At the ML-r2SCAN+rVV10 level, the 1L BiOBr/Cu₃Au (111) interface shows a unrelaxed work of separation of 0.41 J/m².
According to ML-r2SCAN+rVV10, the 1L GaTe/graphite interface has a unrelaxed work of separation of 0.26 J/m².
At the ML-r2SCAN+rVV10 level, the 1L InSe/Ag (100) interface shows a unrelaxed work of separation of 0.60 J/m².
At the ML-r2SCAN+rVV10 level, the 1L InSe/AuAl₂ (111) interface shows a unrelaxed work of separation of 0.50 J/m².
At the ML-r2SCAN+rVV10 level, the 1L BiOI/Au (100) interface shows a unrelaxed work of separation of 0.48 J/m².
According to ML-r2SCAN+rVV10, monolayer PtS2 on Hf(0001) has a unrelaxed work of separation of 4.92 J/m².
At the ML-r2SCAN+rVV10 level, the 1L α-In₂Se₃ (tetrahedral In down)/Fe (110) interface shows a unrelaxed work of separation of 3.77 J/m².
According to ML-r2SCAN+rVV10, monolayer InSe on Mo(111) has a unrelaxed work of separation of 4.24 J/m².